Learned estimates of DFT results for possibly hypothetical materials

Within ML-r²SCAN, amorphous molybdenum-germanium-nitrogen (43 at.% Mo, 31 at.% Ge and 26 at.% N) (remark: a learned potential made the glass) is found to have a ΔE$_f$ of 0.0 eV/atom.

Within ML-HSE06 with spin-orbit coupling where it matters, over all directions, HgAu$_2$SiSe$_4$ (C222$_1$) (carriers: electrons) is found to have a m$_e$* of 0.27 m₀.

amorphous CaO/SiGe was studied in ML-r2SCAN with hybrid band edges (remark: a learned potential made the glass; this method failed a lab check), where its CBO (CaO relative to SiGe) equals 1.4 eV.

Within ML-r²SCAN, Ni3Se4 (Fd-3m) is found to have a bulk modulus K of 91 GPa.

Ba2Ir2Sn (C2/c) was studied in ML-HSE06, where its predicted electronic band gap equals 0.0 eV.

CdGaRhO$_4$ (Imma) was studied in ML-DD-r2SCANH with spin-orbit coupling, where its predicted electronic band gap equals 2.8 eV.

Within ML-r²SCAN, Hf on top of AlGaAs$_2$(001) is found to have a γ$_{int}$ of -0.4 J/m^2.

Within ML-r²SCAN, Y$_3$Cu$_2$Pd$_3$ (Cmcm) is found to have an intraband plasma frequency of 3.2 eV.